Source of all values: a machine-learned model estimating the named method's output, not calculations or measurements. Some random noise has been added.

Within estimated r2SCAN, the segregation energy (dopant energy at the best interface site minus that inside the semiconductor) for one H atom in an interstitial position placed at the HfIr3-on-Si(111) interface (remark: an idealized interface) comes to -1.2 eV.
For an interface between Mg and Si(111) containing interstitial S (remark: an idealized interface), the segregation energy (negative when the best interface site is more stable than a site inside the semiconductor) expected from estimated r2SCAN is -4.8 eV.
With the estimated r2SCAN functional, the energy of segregation (dopant at the optimal interface site minus dopant in the semiconductor) for one Ag atom in an interstitial position at the interface of Si(111) with an overlayer of Nb3In (remark: an idealized interface) works out to about -2.5 eV.
System: Cr at an interstitial site sitting between the TiPt3 film and the Si(001) surface (remark: an idealized interface); functional: estimated r2SCAN; segregation energy (negative when the best interface site is more stable than a site inside the semiconductor): -1.1 eV.
With exchange and correlation described by estimated r2SCAN, the segregation energy (best interface site versus semiconductor bulk, negative values favour pile-up) for the Ta_i defect where HfC meets Ge(111) (remark: an idealized interface) is about -3.23 eV.
Modelling the alpha-FeSi2 (tetragonal)/Si(001) heterointerface hosting an interstitial Mo atom (remark: an idealized interface) with estimated r2SCAN, one finds that the dopant segregation energy (positive if the dopant prefers the semiconductor interior to every interface site) is -2.2 eV.
For Ga on a host lattice site placed at the Sn-on-Ge(001) interface (remark: an idealized interface), estimated r2SCAN gives the interface segregation energy (referenced to the dopant inside the semiconductor, negative if the best interface site attracts it) as -0.2 eV.
The estimated r2SCAN result for the segregation energy of substitutional Bi at the interface that Ge(001) forms with Ta5Si3 (remark: an idealized interface) is -1.84 eV.
For the ErBi/Si(111) interface with a substitutional Sb atom (remark: an idealized interface), estimated r2SCAN gives the bulk-to-interface segregation energy as -1.85 eV.
